These calculated values have been blurred a little, so none is exact

| Compound | Space group | Case | Functional | Remark | Result |
|---|---|---|---|---|---|
| wurtzite GaN | P6<sub>3</sub>mc | phosphorus-hydrogen pair (P<sub>N</sub>–H<sub>i</sub>) | approximate HSE06 | - | binding energy ((P<sub>N</sub>–H<sub>i</sub>)<sup>1-</sup> from P<sub>N</sub><sup>0</sup> + H<sub>i</sub><sup>1-</sup>, > 0 is attractive) 0.36 eV |
| 4H-SiC | - | gallium-silicon pair (Ga<sub>Si</sub>–Si<sub>C</sub>) | approximate HSE06 | Ga_Si–Si_C(+5) can rearrange into a lower defect; Ga_Si–Si_C(+5) may not be converged; Ga_Si–Si_C can rearrange into a lower defect | binding energy (Fermi energy at the valence band edge, > 0 is attractive) 1.22 eV |
| zinc blende GaAs | - | nitrogen-vacancy pair (N<sub>As</sub>–Vac<sub>Ga</sub>) | approximate HSE06 | v_Ga can rearrange into a lower defect | binding energy ((N<sub>As</sub>–Vac<sub>Ga</sub>)<sup>1-</sup> from N<sub>As</sub><sup>0</sup> + Vac<sub>Ga</sub><sup>1-</sup>, > 0 is attractive) 0.03 eV |
| wurtzite ZnO | - | aluminum-lithium pair (Al<sub>Zn</sub>–Li<sub>Zn</sub>) | approximate HSE06 | a level of Li_Zn(0) may be missing; Li_Zn probably holds its hole too weakly here | binding energy (Fermi energy at the valence band edge, > 0 is attractive) 0.5 eV |
| monoclinic HfO<sub>2</sub> | P2<sub>1</sub>/c | carbon-lithium pair (C<sub>O</sub>–Li<sub>i</sub>) | approximate HSE06 | the host may rearrange around C_O–Li_i(+7); C_O–Li_i(+7) may not be converged; the host may rearrange around C_O(+6); C_O(+6) may not be converged | binding energy ((C<sub>O</sub>–Li<sub>i</sub>)<sup>7+</sup> from C<sub>O</sub><sup>6+</sup> + Li<sub>i</sub><sup>1+</sup>, > 0 is attractive) -0.85 eV |
| ZnGaInO<sub>4</sub> | P2/m | hafnium-tungsten pair (Hf<sub>In</sub>–W<sub>In</sub>), compositionally ordered alloy | approximate HSE06 | - | binding energy ((Hf<sub>In</sub>–W<sub>In</sub>)<sup>2+</sup> from Hf<sub>In</sub><sup>1+</sup> + W<sub>In</sub><sup>1+</sup>, > 0 is attractive) 0.04 eV |
| rutile SnO2 | P42/mnm | Nb on Sn's site next to a vacancy of O | approximate HSE06 | - | binding energy (Fermi energy at the conduction band edge, > 0 is attractive) -0.11 eV |
| c-In<sub>2</sub>O<sub>3</sub> | - | titanium-hydrogen pair (Ti<sub>In</sub>–H<sub>i</sub>) | approximate HSE06 | - | binding energy (Fermi level at the host's own trapped hole's level, > 0 is attractive) 0.03 eV |
| hexagonal La<sub>2</sub>O<sub>3</sub> | P-3m1 | fluorine-vacancy pair (F<sub>O</sub>–Vac<sub>O</sub>) | approximate HSE06 | - | binding energy ((F<sub>O</sub>–Vac<sub>O</sub>)<sup>3+</sup> from F<sub>O</sub><sup>1+</sup> + Vac<sub>O</sub><sup>2+</sup>, > 0 is attractive) -0.17 eV |
| α-quartz SiO<sub>2</sub> | P3<sub>2</sub>21 | hafnium-potassium pair (Hf<sub>Si</sub>–K<sub>i</sub>) | approximate HSE06 | - | binding energy ((Hf<sub>Si</sub>–K<sub>i</sub>)<sup>1+</sup> from Hf<sub>Si</sub><sup>0</sup> + K<sub>i</sub><sup>1+</sup>, > 0 is attractive) 0.72 eV |
| diamond-cubic Ge | Fd-3m | sulfur-antimony pair (S<sub>Ge</sub>–Sb<sub>Ge</sub>) | approximate HSE06 | - | binding energy (neutral pair from neutral constituents, > 0 is attractive) 0.36 eV |
| bixbyite Sc<sub>2</sub>O<sub>3</sub> | - | magnesium-magnesium pair (Mg<sub>Sc</sub>–Mg<sub>Sc</sub>) | approximate HSE06 | - | binding energy (neutral pair from neutral constituents, > 0 is attractive) 1.04 eV |
| h-BN | P63/mmc | Be on B's site next to N on B's site | approximate HSE06 | - | binding energy ((Be<sub>B</sub>–N<sub>B</sub>)<sup>1-</sup> from Be<sub>B</sub><sup>1-</sup> + N<sub>B</sub><sup>0</sup>, > 0 is attractive) 0.2 eV |
| MgO | Fm-3m | lithium-sodium pair (Li<sub>Mg</sub>–Na<sub>Mg</sub>) | approximate HSE06 | - | binding energy (neutral pair from neutral constituents, > 0 is attractive) 0.82 eV |
| alpha-quartz GeO<sub>2</sub> | - | fluorine-vacancy pair (F<sub>O</sub>–Vac<sub>Ge</sub>) | approximate HSE06 | a lower state of F_O–v_Ge(+2) may be missing; F_O–v_Ge can rearrange into a lower defect; v_Ge can rearrange into a lower defect | binding energy ((F<sub>O</sub>–Vac<sub>Ge</sub>)<sup>2+</sup> from F<sub>O</sub><sup>1+</sup> + Vac<sub>Ge</sub><sup>0</sup> + h⁺, > 0 is attractive) 4 eV |
| zinc blende CdTe | F-43m | arsenic-chlorine pair (As<sub>Te</sub>–Cl<sub>Te</sub>) | approximate HSE06 | the host may rearrange around As_Te–Cl_Te(+2); the host may rearrange around As_Te(+1) | binding energy ((As<sub>Te</sub>–Cl<sub>Te</sub>)<sup>2+</sup> from As<sub>Te</sub><sup>1+</sup> + Cl<sub>Te</sub><sup>1+</sup>, > 0 is attractive) -0.1 eV |
| wurtzite AlN | P63mc | Ge on Al's site next to a vacancy of N | approximate HSE06 | - | binding energy (Fermi energy at the valence band edge, > 0 is attractive) -1.47 eV |
| ZrHfO<sub>4</sub> | Pc | gallium-yttrium pair (Ga<sub>Hf</sub>–Y<sub>Zr</sub>), compositionally ordered alloy | approximate HSE06 | the host may rearrange around Ga_Hf–Y_Zr(+2); the host may rearrange around Ga_Hf(+1); the host may rearrange around Y_Zr(+1) | binding energy (Fermi level at the host's own trapped hole's level, > 0 is attractive) 1.11 eV |
| anatase TiO<sub>2</sub> | - | nitrogen-hydrogen pair (N<sub>O</sub>–H<sub>i</sub>) | approximate HSE06 | - | binding energy (neutral pair from neutral constituents, > 0 is attractive) 2.66 eV |
| sinoite (Si<sub>2</sub>N<sub>2</sub>O) | - | phosphorus-hydrogen pair (P<sub>Si</sub>–H<sub>i</sub>) | approximate HSE06 | some electrons of P_Si–H_i(-4) may be the host's own; P_Si–H_i(-4) may not be converged; the host may rearrange around P_Si–H_i(-4); some electrons of P_Si(-3) may be the host's own | binding energy ((P<sub>Si</sub>–H<sub>i</sub>)<sup>4-</sup> from P<sub>Si</sub><sup>3-</sup> + H<sub>i</sub><sup>1-</sup>, > 0 is attractive) -0.31 eV |
| monoclinic Ga<sub>2</sub>O<sub>3</sub> | - | aluminum-sulfur pair (Al<sub>Ga</sub>–S<sub>O</sub>) | approximate HSE06 | Al_Ga–S_O(+6) can rearrange into a lower defect; Al_Ga–S_O(+6) may not be converged; the host may rearrange around Al_Ga–S_O(+6); S_O(+4) may not be converged; the host may rearrange around S_O(+4) | binding energy ((Al<sub>Ga</sub>–S<sub>O</sub>)<sup>6+</sup> from Al<sub>Ga</sub><sup>0</sup> + S<sub>O</sub><sup>4+</sup> + 2 h⁺, > 0 is attractive) 0.47 eV |
| diamond cubic Si | Fd-3m | Ga on Si's site next to Se on Si's site | approximate HSE06 | - | binding energy (neutral pair from neutral constituents, > 0 is attractive) 1.79 eV |
| hafnon (HfSiO<sub>4</sub>) | - | fluorine-lanthanum pair (F<sub>O</sub>–La<sub>Hf</sub>) | approximate HSE06 | - | binding energy ((F<sub>O</sub>–La<sub>Hf</sub>)<sup>1+</sup> from F<sub>O</sub><sup>1+</sup> + La<sub>Hf</sub><sup>0</sup>, > 0 is attractive) -0.43 eV |
| alpha-Al<sub>2</sub>O<sub>3</sub> | - | nitrogen-yttrium pair (N<sub>O</sub>–Y<sub>Al</sub>) | approximate HSE06 | - | binding energy (Fermi energy at mid-gap, > 0 is attractive) -0.5 eV |
| tetragonal TiSrO<sub>3</sub> | I4/mcm | niobium-vacancy pair (Nb<sub>Ti</sub>–Vac<sub>O</sub>) | approximate HSE06 | sensitive to the host's soft mode; the perfect host can distort, which the reference lacks | binding energy ((Nb<sub>Ti</sub>–Vac<sub>O</sub>)<sup>3+</sup> from Nb<sub>Ti</sub><sup>1+</sup> + Vac<sub>O</sub><sup>2+</sup>, > 0 is attractive) -0.99 eV |
| β-Si<sub>3</sub>N<sub>4</sub> | - | carbon-magnesium pair (C<sub>Si</sub>–Mg<sub>Si</sub>) | approximate HSE06 | - | binding energy ((C<sub>Si</sub>–Mg<sub>Si</sub>)<sup>1-</sup> from C<sub>Si</sub><sup>0</sup> + Mg<sub>Si</sub><sup>1-</sup>, > 0 is attractive) 1.7 eV |
| cubic Y<sub>2</sub>O<sub>3</sub> | Ia-3 | germanium-oxygen pair (Ge<sub>Y</sub>–O<sub>i</sub>) | approximate HSE06 | - | binding energy ((Ge<sub>Y</sub>–O<sub>i</sub>)<sup>1+</sup> from Ge<sub>Y</sub><sup>1+</sup> + O<sub>i</sub><sup>0</sup>, > 0 is attractive) 0.26 eV |
| ZnTe | F-43m | Al on Zn's site next to a vacancy of Te | approximate HSE06 | Al_Zn–v_Te can rearrange into a lower defect; v_Te can rearrange into a lower defect | binding energy ((Al<sub>Zn</sub>–Vac<sub>Te</sub>)<sup>3+</sup> from Al<sub>Zn</sub><sup>1+</sup> + Vac<sub>Te</sub><sup>2+</sup>, > 0 is attractive) -1.42 eV |
| monoclinic ZrO<sub>2</sub> | P2<sub>1</sub>/c | nitrogen-titanium pair (N<sub>O</sub>–Ti<sub>Zr</sub>) | approximate HSE06 | N_O–Ti_Zr(+7) may not be converged; the host may rearrange around Ti_Zr(+2) | binding energy ((N<sub>O</sub>–Ti<sub>Zr</sub>)<sup>7+</sup> from N<sub>O</sub><sup>5+</sup> + Ti<sub>Zr</sub><sup>2+</sup>, > 0 is attractive) 1.1 eV |